Estimates from a network trained on simulations for real and hypothetical materials (not simulated directly):

Calculations on LaNiGe2Al4 in P4/mmm with ML-DFT (r2SCAN) yield a plasma frequency of 3.47 eV. With ML-DFT (r2SCAN), we obtain for Cu1 Ir1 La3 in C2/m a plasma frequency of 2.42 eV. With ML-DFT (r2SCAN), we obtain for Dy2Co15Ga2 in I422 a plasma frequency of 3.31 eV. With ML-DFT (r2SCAN), we obtain for Co1 Cu1 La2 Mg4 in Amm2 a plasma frequency of 2.45 eV. Calculations on CaRu2Sb2 in I4/mmm with ML-DFT (r2SCAN) yield a plasma frequency of 3.67 eV. With ML-DFT (r2SCAN), we obtain for RhGeSe in P-3m1 a plasma frequency of 2.41 eV. Calculations on Ba7 Ir1 La8 Pd7 in Immm with ML-r2SCAN+rVV10 yield a plasma frequency of 1.99 eV. With ML-DFT (r2SCAN), we obtain for Al2 In1 Mg1 Sc4 in R-3m a plasma frequency of 2.79 eV. With ML-DFT (r2SCAN), we obtain for Ir1 O3 Sr1 in Cmcm a plasma frequency of 1.52 eV. With ML-DFT (r2SCAN), we obtain for Ni1 Pt3 V1 W1 in Pmmn a plasma frequency of 3.68 eV. Calculations on B1 Be1 Cu2 S4 in P3m1 with ML-DFT (r2SCAN) yield a plasma frequency of 2.39 eV. Calculations on Ga3 La2 Rh4 in Cmce with ML-DFT (r2SCAN) yield a plasma frequency of 2.58 eV.